BaCrCl5 (P212121) / ML-r²SCAN+U / cell volume per atom: 26.2 Å3/atom
TiPdGaAl (F-43m) / ML-r2SCAN / cell volume per atom: 15.1 Å3/atom
Cs3KPd2Pb2 (Pm) / ML-r2SCAN / cell volume per atom: 40.9 Å3/atom
Nb4Sn2C3 (P-3m1) / ML-r2SCAN / cell volume per atom: 15.1 Å3/atom